Surrogate-model predictions

According to ML-r2SCAN+rVV10, Mo₂GaC(0001) (P6₃/mmc) on top of NdScO₃(100) (Pnma) (remark: this method failed a lab check: work of separation) has a work of separation of 2.3 J/m². At the ML-r2SCAN+rVV10 level, Zr(0001) (P6₃/mmc) on top of Nb(100) (Im3̄m) shows a work of separation of 3.9 J/m². According to ML-r2SCAN+rVV10, RuP₂(010) (Pnnm) on top of CuAlO₂(112̄0) (P6₃/mmc) has a work of separation of 1 J/m². According to ML-r2SCAN+rVV10, GaAs(110) (F4̄3m) on top of BaB₂Se₆(001) (Cmce) has a work of separation of 0.3 J/m². According to ML-r2SCAN+rVV10, Ti₃SiC₂(0001) (P6₃/mmc) on top of TbHg(100) (Pm3̄m) has a work of separation of 3.4 J/m². According to ML-r2SCAN+rVV10, Cu₁₅Si₄(110) (I4̄3d) on top of LiPb(011̄2) (R3̄m) has a work of separation of 1.8 J/m². According to ML-r2SCAN+rVV10, Co₂FeGa(100) (Fm3̄m) on top of Ga₂AsP(100) (P4̄m2) [zincblende (110)] (remark: this method failed a lab check: work of separation) has a work of separation of 2.6 J/m². According to ML-r2SCAN+rVV10, Pd₄S(100) (P4̄2₁c) on top of TaS₂(0001) (P6₃/mmc) has a work of separation of 1.6 J/m². At the ML-r2SCAN+rVV10 level, Zn(0001)/ZrO₂(001) (tetragonal zirconia structure) (remark: this method failed a lab check: a work of adhesion's change between two substrates) shows a work of separation of 0.5 J/m². At the ML-r2SCAN+rVV10 level, RuGa₂(010) (Fddd) on top of GeTe(110) (Fm3̄m) shows a work of separation of 1.7 J/m². According to ML-r2SCAN+rVV10, Fm-3m Pd(110) on I41md TaAs(101) has a work of separation of 3.5 J/m². According to ML-r2SCAN+rVV10, YPt₃(110) (Pm3̄m) on top of Mg(101̄1) (P6₃/mmc) has a work of separation of 4 J/m². According to ML-r2SCAN+rVV10, LaZn(110) (Pm3̄m) on top of Ti₅Si₃(101̄0) (P6₃/mcm) has a work of separation of 2.9 J/m². According to ML-r2SCAN+rVV10, P-4m2 InGaAs2(112) [zincblende (110)] on Fm-3m SrF2(110) has a work of separation of 0.7 J/m². According to ML-r2SCAN+rVV10, P6/mmm YCu5(10-10) on Cmcm ScGe(001) has a work of separation of 2.4 J/m². At the ML-r2SCAN+rVV10 level, NbRu(110) (P4/mmm) on top of Mg(0001) (P6₃/mmc) shows a work of separation of 2.7 J/m². According to ML-r2SCAN+rVV10, Pd(111) on O-ended PdCoO2(0001) (delafossite structure) (remark: this method has passed no lab check, and failed one on pairs that react) has a work of separation of 2.9 J/m². At the ML-r2SCAN+rVV10 level, Cd(0001)/SrO-terminated SrTiO₃(001) (cubic perovskite type) (remark: this method failed a lab check: a work of adhesion's change between two substrates) shows a work of separation of 0.6 J/m². According to ML-r2SCAN+rVV10, RuO₂(110) (P4₂/mnm) on top of Ru(101̄1) (P6₃/mmc) has a work of separation of 3 J/m². At the ML-r2SCAN+rVV10 level, Fm-3m NaCl(100) on Ibam SiSe2(110) shows a work of separation of 0.2 J/m². According to ML-r2SCAN+rVV10, LaTe(100) (Fm3̄m) on top of Mg(101̄0) (P6₃/mmc) has a work of separation of 0.8 J/m². At the ML-r2SCAN+rVV10 level, CdF₂(111) (Fm3̄m) on top of K₂SO₄(100) (Pnma) shows a work of separation of 0.4 J/m². At the ML-r2SCAN+rVV10 level, RuAl(100) (Pm3̄m) on top of InSb(100) (F4̄3m) (remark: this method failed a lab check: work of separation) shows a work of separation of 3.8 J/m². According to ML-r2SCAN+rVV10, LuRh₂(111) (Fd3̄m) on top of Mo₂C(010) (Pbcn) has a work of separation of 4.4 J/m².